Neural-network predictions for possibly hypothetical materials (not calculations):

[ML-r²SCAN+rVV10 with HSE06 band edges] 1L PdSe2 supported on AuAl2 (111) (remark: this method failed a lab check): Schottky barrier to the conduction band = 0.93 eV
[ML-r²SCAN with HSE06's shift] glassy gallium-arsenic-selenium (22 at.% Ga, 33 at.% As and 45 at.% Se) (remark: a learned potential made the glass; this method failed a lab check): estimated band gap energy by the Tauc method = 1.36 eV
[ML-r2SCAN] Na3NbO4·3H2O (space group R3), at 300 kelvin: κ_L (isotopically pure) = 1.77 W/(m K)
[ML-DD-RSH-CAM] Ba3ZrSn2O9 (space group P-3m1), O vacancy (remark: further charges may be stable): (1+/0) CTL above the VBM = 3.92 eV